Estimates, from a fitted model

For each compound: ML-estimated energy gap [eV]; ML-estimated volume per atom [Å³]; ML-estimated enthalpy of formation [eV per atom]
ZnCdSi2P4, 2.21 20.0 -0.35
Na1.8Li0.2CoH4Se2O10, 3.50 10.97 -1.22
Yb2Zn2Cd3As4O10, 2.39 15.43 -1.78
BaBi0.02Fe1.77Se3, 0.20 25.3 -1.07
KNdO2, 5.07 17.65 -2.93
HgIn4Sb4Se (R3m), 0.12 33.0 -0.19
YSb2.13Bi0.87O6, 2.79 16.35 -2.01
CoH2SeO5, 3.60 10.68 -1.05
DyAgS2, 2.45 22.5 -1.52
ZnBi2Ga1.9Fe0.1O7, 2.64 13.66 -1.69
CsSmCdS3, 3.11 28.8 -1.67
Sr2TeO, 3.19 26.7 -2.50
IHgCl, 3.11 34.1 -0.53
BiTeBr0.02Cl0.98, 0.70 32.2 -0.56
Fe0.3Y0.7CoO3, 1.25 10.65 -2.35
Sb8Ge0.1S8.9, 1.32 25.4 -0.27
Ca0.9Sr0.1Cu2O3, 1.05 12.28 -1.57
Mn0.9Co0.1Sb2O6, 1.86 11.91 -1.73
LiZnB0.9Al0.1O3, 3.59 10.00 -2.39
Ca2MgAs2, 1.74 25.3 -1.19
CoNiAs4O12, 3.02 11.17 -1.43
Cs2Zn3S4, 3.98 25.8 -1.22
C16H22Cl5.4Br0.6F2N2Sn, 3.28 12.16 -0.29
Rb3.3K0.7CuSe4HO0.5, 1.50 29.3 -0.95